Calculated results with some random noise added

bcc Ta, H interstitial migration | approximate r²SCAN | migration barrier in all three dimensions: 0.24 eV
zinc-blende GaSb, N interstitial migration, q = 0, unpaired electrons: 1 | approximate r²SCAN (remark: The search reached its limit of time before it had tried every likely hop, so a lower path is likelier than usual; The final single points moved r2SCAN's barrier by +0.23 eV, so it depends on the k-points, or on which electronic state a run finds) | migration barrier in all three dimensions: 0.12 eV
InP (F-43m), Ga migration by the vacancy mechanism, zinc-blende, on In's site, paired with a vacancy of In, charge -3 | approximate r²SCAN | migration barrier in all three dimensions: 2.1 eV
ZrO2 (P21/c), Ru migration by the interstitial mechanism, monoclinic, charge +4, unpaired electrons: 2 | approximate HSE | E<sub>m</sub> along [1 0 1]: 2.86 eV
wurtzite GaN, vacancy-mediated P diffusion on the N sublattice, q = +1 | approximate r²SCAN | migration barrier in all three dimensions: 4.02 eV
β-Ga<sub>2</sub>O<sub>3</sub>, Mn interstitial migration, q = +2, unpaired electrons: 5 | approximate r²SCAN | E<sub>m</sub> along [0 1 0]: 0.62 eV
monoclinic HfO<sub>2</sub>, Cu interstitial migration, q = +1 | approximate r²SCAN | migration barrier in the (1 0 0) plane: 2.37 eV
SnO (P4/nmm), K migration by the interstitial mechanism, tetragonal, charge +1 | approximate r²SCAN | migration barrier in the (0 0 1) plane: 0.29 eV
zinc-blende ZnTe, F interstitial migration, q = -1 | approximate r²SCAN | migration barrier in all three dimensions: 1.63 eV
orthorhombic Si<sub>2</sub>N<sub>2</sub>O, Fe interstitial migration, q = 0, unpaired electrons: 2 | approximate r²SCAN | E<sub>m</sub> along [0 0 1]: 0.53 eV
rhombohedral LaAlO<sub>3</sub>, Mg interstitial migration, q = +2 | approximate r²SCAN (remark: 2 of the search's elastic bands or relaxations gave no result, which could hide a lower path) | migration barrier in all three dimensions: 0.91 eV
ZnSe (F-43m), W migration by the interstitial mechanism, zinc-blende, charge +1, unpaired electrons: 1 | approximate r²SCAN (remark: The search reached its limit of time before it had tried every likely hop, so a lower path is likelier than usual; If the spin changes on the way, to 3 unpaired electrons, the barrier in r2SCAN could be as low as 0.72 eV) | migration barrier in all three dimensions: 1.08 eV
zircon-type HfSiO<sub>4</sub>, Fe interstitial migration, q = +3, unpaired electrons: 5 | approximate HSE | E<sub>m</sub> along [0 0 1]: 1.02 eV
zinc-blende CdTe, Li interstitial migration, q = +1 | approximate r²SCAN | migration barrier in all three dimensions: 0.97 eV
fcc Pt, vacancy-mediated Sn diffusion on the Pt sublattice | approximate r²SCAN | migration barrier in all three dimensions: 0.96 eV
wurtzite AlN, vacancy-mediated Sn diffusion on the Al sublattice, q = -2 | approximate r²SCAN | migration barrier in the (0 0 1) plane: 2.13 eV
zinc-blende AlAs, vacancy-mediated S diffusion on the As sublattice, q = +2 | approximate r²SCAN (remark: The guest and the vacancy have formal charges of one sign, so they may repel, and be kept together only by the definition) | migration barrier in all three dimensions: 2.2 eV
BN (P63/mmc), Sb migration by the interstitial mechanism, hexagonal, charge -1 | approximate r²SCAN (remark: The lowest form's or the saddle's largest moves, in the smaller cell and then in HSE06, add up to over 0.8 Å, so HSE06's value is less sure) | migration barrier in the (0 0 1) plane: 0.15 eV
zinc-blende BAs, N interstitial migration, q = -1 | approximate r²SCAN | migration barrier in all three dimensions: 1.55 eV
hexagonal La<sub>2</sub>O<sub>3</sub>, Sb interstitial migration, q = -1 | approximate HSE | migration barrier in the (0 0 1) plane: 0.25 eV
hcp Ru, vacancy-mediated Si diffusion on the Ru sublattice | approximate r²SCAN | migration barrier in all three dimensions: 1.65 eV